According to ML-r2SCAN+U, K2MnPO3F4 (P2_1/c) has an energy separation to the next conduction band of the same spin of 0.00 eV.

At the ML-r2SCAN meta-GGA level, AuVSe2 (P6_3/mmc) shows an energy separation to the next conduction band of the same spin of 0.17 eV.

According to ML-r2SCAN meta-GGA, Eu(AlH4)3 (Fm-3c) has an energy separation to the next conduction band of the same spin of 0.09 eV.

According to ML-r2SCAN+rVV10, Cs2CoPbS4 (Fddd) has an energy separation to the next conduction band of the same spin of 0.03 eV.